Estimates for ideal, clean interfaces

Task: estimate the ML-predicted r²SCAN+rVV10 result for Ti6Ge5(010) with a Hf3Te2(001) overlayer.
Answer: interface separation energy 0.81 J m⁻²

Task: estimate the ML-predicted r²SCAN+rVV10 result for PtS(100) with a BeS(111)B overlayer.
Answer: interface separation energy 1.46 J m⁻²